Estimated by a model fitted to DFT

formula	case	method	remark	-1/-2 thermodynamic level (from VBM) [eV]
monoclinic HfO2	Co_i-H_i pair	ML-HSE06	shallow levels aren't counted	5.31